Surrogate-model predictions

monoclinic ZrO2, Cl substituting for O as a nearest neighbour of the Zr-on-O substitution by ML-predicted HSE06 → binding energy (positive if they attract) (Fermi level at mid-gap) 0.04 eV